A fitted model's guesses for real and hypothetical materials (not simulated directly):

1. Ru2GeTe [P31]: ML-r2SCAN meta-GGA hydrostatic bulk modulus 156 GPa
2. CaLaPdAl2 [C2/m]: ML-r2SCAN meta-GGA hydrostatic bulk modulus 52 GPa
3. CrMo2O5 [Pbcn]: ML-r²SCAN+U hydrostatic bulk modulus 216 GPa
4. LaPd2Zn10 [Fmmm]: ML-r2SCAN meta-GGA hydrostatic bulk modulus 97 GPa